Al$_4$CrNi (No. 123) by ML-r2SCAN → enthalpy of formation -0.25 eV atom⁻¹
Cu$_2$ZrO$_4$ (No. 10) by ML-r2SCAN → enthalpy of formation -1.90 eV atom⁻¹